ML estimates for possibly hypothetical materials (not simulated directly).

crystal & space group & case & functional & migration energy ΔE_m [eV] \\
\hline
orthorhombic ordered In₀.₅Al₀.₅Sb & Pna2₁, No. 33 & antimony vacancy hopping, ion charge: -3, path: the easiest & ML-r2SCAN on a learned potential's paths & 1.47 \\
hexagonal ScB & P6̄m2, No. 187 & boron interstitial migration, path: the easiest & ML-r2SCAN on a learned potential's paths & 0.90 \\
triclinic ThGeO₄ & P1̄, No. 2 & oxygen vacancy hopping, ion charge: -2, path: the easiest & ML-HSE06 on a learned potential's paths & 0.60 \\
triclinic LiNaKPS₄ & P1̄, No. 2 & sulfur vacancy hopping, path: the easiest & ML-HSE06 on a learned potential's paths & 0.65 \\